1. HgLaFeSbO$_{6}$ in P1: ML-HSE06, on the structure from r2SCAN+U electronic permittivity 4.55
2. Na$_{3}$SbS$_{4}$ in P$\bar{4}$2$_{1}$c: ML-r2SCAN electronic permittivity 4.31
3. SrSn2F6·H2O in P-1: ML-r2SCAN electronic permittivity by r2SCAN 2.80
4. CaMn$_{2}$(PO$_{4}$)$_{2}$ in P2$_{1}$/c: ML-HSE06 electronic permittivity 2.71
5. Sm11Nb2GeSb3O30 in P1: ML-HSE06 electronic permittivity 4.16
6. AgAlSnSe$_{4}$ in I$\bar{4}$: ML-r2SCAN and r2SCAN+rVV10 electronic permittivity 6.97
7. Ca3ZnIrO6 in C2/c: ML-PBEsol+U electronic permittivity 6.29
8. MgSi2As in Pmn21: ML-r2SCAN electronic permittivity by r2SCAN 9.8
9. Ba3Sr3TeSeS4 in Cc: ML-r2SCAN and r2SCAN+rVV10 electronic permittivity 4.74
10. MgCd$_{4}$O$_{5}$ in I$\bar{4}$: ML-r2SCAN electronic permittivity by r2SCAN 5.11
11. Gd$_{4}$Si$_{2}$O$_{7}$Se$_{3}$ in I4$_{1}$/amd: ML-HSE06 electronic permittivity 5.08
12. Sr$_{31}$Al$_{2}$P$_{18}$S$_{7}$ in Fd$\bar{3}$m: ML-r2SCAN and r2SCAN+rVV10 electronic permittivity 5.59
13. Mg$_{4}$Ag$_{2}$C$_{7}$ in P2$_{1}$/c: ML-r2SCAN electronic permittivity 7.03
14. Cd$_{2}$Sn$_{3}$S$_{8}$ in C2/m: ML-HSE06 electronic permittivity 6.25
15. TlSbO$_{4}$ in P2/c: ML-HSE06, on the structure from r2SCAN electronic permittivity in HSE06 4.72
16. LaScO$_{3}$ in P6$_{3}$/mmc: ML-r2SCAN electronic permittivity by r2SCAN 4.33